| crystal | symmetry | theory | ρ [g/cm3] |
|---|---|---|---|
| SiTi7 | No. 225 | ML-r2SCAN | 4.5 |